Estimates for ideal, clean interfaces

ML-predicted r2SCAN+rVV10 gives MAX-phase V2GaC(10-10) on orthorhombic Ru2Si(010) an ideal work of separation (W_sep) of 2.7 J m⁻².
ML-predicted r2SCAN+rVV10 predicts that cubic Co2MnSi(110) on double perovskite Ca3WO6(10-1) (remark: this method failed a lab check: work of separation) has an ideal work of separation (W_sep) of 1.5 J m⁻².
ML-predicted r2SCAN+rVV10 gives spinel ZnCr2O4(100) on tetragonal AlInP2(100) [zincblende (110)] an ideal work of separation (W_sep) of 2.1 J m⁻².
ML-predicted r2SCAN+rVV10 predicts that C15 LuIr2(100) on cubic NiAl(110) has an ideal work of separation (W_sep) of 3.7 J m⁻².
ML-predicted r2SCAN+rVV10 gives Pm-3m ZrRu(110) on R-3m SmSI(0001) (remark: this method failed a lab check: work of separation) an ideal work of separation (W_sep) of 1 J m⁻².
ML-predicted r2SCAN+rVV10 gives P63/mmc AuSn(10-11) on P21/m TaSe3(001) an ideal work of separation (W_sep) of 0.8 J m⁻².
ML-predicted r2SCAN+rVV10 predicts that cubic NaCl(110) on monoclinic Y2MoO6(010) has an ideal work of separation (W_sep) of 0.7 J m⁻².
ML-predicted r2SCAN+rVV10 predicts that a film of Ag(001) on β-silicon nitride-structured Si3N4(0001) (remark: this method failed its lab check) has a separation work of 1.1 J m⁻².
ML-predicted r2SCAN+rVV10 predicts that orthorhombic Sr2Ta2O7(010) on cubic OsSi(110) has an ideal work of separation (W_sep) of 0.9 J m⁻².
ML-predicted r2SCAN+rVV10 predicts that P63mc MoN(10-10) on Pm-3m BaMoO3(100) has an ideal work of separation (W_sep) of 3.3 J m⁻².
ML-predicted r2SCAN+rVV10 predicts that pyrite-type PtAs2(110) on tetragonal CdSnAs2(110) has an ideal work of separation (W_sep) of 1.4 J m⁻².
ML-predicted r2SCAN+rVV10 predicts that tetragonal TaAs(101) on perovskite SrBiO3(10-1) (remark: this method failed a lab check: work of separation) has an ideal work of separation (W_sep) of 2.9 J m⁻².
ML-predicted r2SCAN+rVV10 predicts that TiSi2(001) (Cmcm) on cubic CdS(110) (remark: this method failed a lab check: work of separation) has an ideal work of separation (W_sep) of 0.9 J m⁻².
ML-predicted r2SCAN+rVV10 predicts that cubic Fe(110) on tetragonal TaP(101) has an ideal work of separation (W_sep) of 4.1 J m⁻².
ML-predicted r2SCAN+rVV10 gives cubic InAs(110) on orthorhombic LaInO3(001) an ideal work of separation (W_sep) of 1.3 J m⁻².
ML-predicted r2SCAN+rVV10 predicts that bcc Ta(110) on cubic FeNi3(110) has an ideal work of separation (W_sep) of 4.8 J m⁻².